Estimates only: a machine-learned model predicted what each named method would give, and no value below is a calculation or measurement. Some random noise has been added.

Note that the ML-hybrid DFT (HSE06) binding energy Eb for neutral defects (energy cost of separating the pair) for the (Mo_In–Cr_In) defect complex in ZB InP is 0.20 eV.
Within ML-hybrid DFT (HSE06), the binding energy Eb (positive means attraction) for neutral defects for interstitial Sc next to interstitial W in cubic Y2O3 (Ia-3) comes to 0.41 eV.
The ML-hybrid DFT (HSE06) prediction for the pair binding energy (> 0 is attractive) for neutral defects of a Zn–Ga defect pair (Zn_Cu–Ga_Cu) in cuprite cuprous oxide is 0.96 eV.
Checked the ML-hybrid DFT (HSE06) Eb (neutral defects, positive means attraction) for Va(O)–Ta(Sn) in α-tin monoxide and got about -0.18 eV.
Property: binding energy (positive if they attract) (between neutral defects); system: an As-for-Cu substitution complexed with a P-for-Cu substitution in cuprite Cu2O; ML-hybrid DFT (HSE06) value: about 2.10 eV.
The short answer is that the ML-hybrid DFT (HSE06) neutral-pair binding energy for a single tantalum adatom adjacent to one copper atom in place of a host W atom in single-layer WS<sub>2</sub> is 5.96 eV.
ML-hybrid DFT (HSE06) | Co on Cd's site next to Ni on Cd's site in zinc-blende CdTe (F-43m) | binding energy of the complex (positive means attraction) for neutral pair from neutral constituents | 0.6 eV
For Cr on In's site next to Se on P's site in zinc-blende InP (F-43m), the E_bind for neutral pair from neutral constituents (energy cost of separating the pair) expected from ML-hybrid DFT (HSE06) is 0.4 eV.
Method: ML-hybrid DFT (HSE06); property: binding energy of the complex (neutral pair from neutral constituents, positive means attraction); structure: Co replacing Zn adjacent to Y replacing Zn in ZnTe (F-43m, cubic); value: 0.79 eV.
For N-site P paired with N-site Bi in hexagonal boron nitride, the complex binding energy for neutral defects (positive = bound) at the ML-hybrid DFT (HSE06) level of theory is 1.2 eV.
Checked the ML-hybrid DFT (HSE06) binding energy E$_b$ for neutral defects (positive = bound) for a Li–Ag defect pair (Li$_\text{i}$–Ag$_\text{i}$) in tetragonal GeO$_2$ and got about 1.11 eV.
Using ML-hybrid DFT (HSE06), we find that the pairing energy for neutral pair from neutral constituents (energy released on pairing) for a defect pair of an interstitial hafnium atom and an interstitial copper atom in bixbyite indium(III) oxide (No. 206) is about -0.4 eV.
For reference, the ML-hybrid DFT (HSE06) association energy (neutral defects, energy cost of separating the pair) for a Ni-for-Hf substitution next to a H-for-O substitution in monoclinic HfO$_{2}$ (P2$_{1}$/c) is 1.5 eV.
Within ML-hybrid DFT (HSE06), the Eb (neutral pair from neutral constituents, positive if bound) for a complex of interstitial platinum and chlorine substituting for arsenic (Pt(i)–Cl(As)) in zinc blende AsGa comes to 1.1 eV.
Question: For the gold–aluminum complex (Au_{i}–Al_{i}) in gallium antimonide, what is the binding energy (positive if they attract) (between neutral defects) in ML-hybrid DFT (HSE06)? Answer: about 0.99 eV.
With the ML-hybrid DFT (HSE06) functional, the binding energy (positive if they attract) (between neutral defects) for a germanium–vacancy defect pair (Ge$_\text{Mo}$–V$_\text{S}$) in 2H-MoS$_2$ (#194) works out to about 1.8 eV.
